Machine-learning estimates, not calculations

## I4/mmm Y2BiO2(001) on P-6m2 WC(10-10)
ML-r2SCAN+rVV10 results
work of separation: 3.37 J/m²